crystal; method; remark; result
amorphous Sb78La22 oxide; ML-r²SCAN; a learned potential made the glass; predicted band gap (tail states included) 2.73 eV
a-Si0.68Y0.22La0.1O1.338N0.335; ML-r²SCAN; a learned potential made the glass; predicted band gap (tail states included) 3.68 eV
a-Al0.61Ge0.39O1.11N0.39; ML-HSE; a learned potential made the glass; predicted band gap (tail states included) 3.86 eV
a-(MgO)0.58(SiO2)0.284(Y2O3)0.136; ML-HSE; a learned potential made the glass; predicted band gap (tail states included) 5.18 eV
amorphous Mg55Si41Y4 oxide; ML-HSE; a learned potential made the glass; predicted band gap (tail states included) 5.34 eV
a-Si0.71Al0.15Y0.14O1.719N0.09; ML-r²SCAN; a learned potential made the glass; predicted band gap (tail states included) 4.24 eV
a-Ge5Sb19Se76; ML-HSE; a learned potential made the glass; predicted band gap excluding tail states 1.65 eV
a-(SiO2)0.488(SrO)0.349(Sc2O3)0.163; ML-HSE; a learned potential made the glass; predicted band gap (tail states included) 5.49 eV
amorphous La61Si25Al14 oxynitride with 19% N; ML-r²SCAN; a learned potential made the glass; predicted band gap (tail states included) 3.22 eV
a-(Sc2O3)0.235(TiO2)0.395(SiO2)0.37; ML-HSE; a learned potential made the glass; predicted band gap (tail states included) 4.48 eV
a-As21Te11Se41S27; ML-r²SCAN+D3; a learned potential made the glass; predicted band gap excluding tail states 1.56 eV
amorphous Si56Al37Y7 oxynitride with 40% N; ML-HSE; a learned potential made the glass; predicted band gap (tail states included) 4.39 eV